ML estimates for materials that may not exist (not simulated directly)

At the ML-r2SCAN meta-GGA level, Sr5Ge2Si (space group I4/mcm) shows a C33 of 52 GPa.

According to ML-r2SCAN meta-GGA, Y2AlSi (space group P21/m) has a C11 of 161 GPa.

According to ML-r2SCAN meta-GGA, Y2Sc2Ge2C (space group I4/mmm) has a Young's modulus of elasticity of 167 GPa.

According to ML-r²SCAN+rVV10, amorphous Ge45Sb16Te39 (remark: a learned potential made the glass) has a mean coordination number ⟨r⟩ of 3.1.